formula	space group	case	functional	remark	result
P4/mmm TiAlN2 (001) [rock salt (100)]/Cmce Ga (100)	-	-	ML-r²SCAN+rVV10	this method failed a lab check	W_sep 1.58 J/m^2
Ba2GeSb4S10	P42/mbc	Cu on Sb's site	ML-DFT-HSE06	further charges may be stable	(0/−) level relative to the valence band maximum 0.37 eV